Source of all values: a machine-learned model estimating the named method's output, not calculations or measurements. Some random noise has been added.

The ML-predicted r2SCAN value of the dopant segregation energy for S substituting for Si located at the SiGe(001)/Mo boundary (remark: an idealized interface) is about -3.1 eV.
The segregation energy per atom (most stable interface position minus a position inside the semiconductor) for Sb substituting for Si in the interfacial region of Lu/Si(111) (remark: an idealized interface), according to ML-predicted r2SCAN, is -1.45 eV.
Note on an extra H atom between lattice sites located at the Si(111)/TaCr2 boundary (remark: an idealized interface): segregation energy (final minus initial energy as the dopant leaves the semiconductor interior for the best interface site) with ML-predicted r2SCAN is about -1.3 eV.
The ML-predicted r2SCAN number for the segregation energy (energy change on moving the dopant from inside the semiconductor to its most stable interface site) of interstitial Al located at the Ge(110)/Pt boundary (remark: an idealized interface) is -4.2 eV.
[ML-predicted r2SCAN] The segregation energy (final minus initial energy as the dopant leaves the semiconductor interior for the best interface site) for one Ru atom in an interstitial position at an interface site in the LaSi (FeB type)/Ge(001) stack (remark: an idealized interface) is -2.7 eV.
The table lists the ML-predicted r2SCAN segregation energy per dopant atom for the Au/Si(111) interface with the Pd interstitial (remark: an idealized interface) as -1.5 eV.
Going by ML-predicted r2SCAN, the segregation energy (best interface site versus semiconductor bulk, negative values favour pile-up) for an interface between Re and Si(001) containing an interstitial Fe atom (remark: an idealized interface) should be about -2.4 eV.
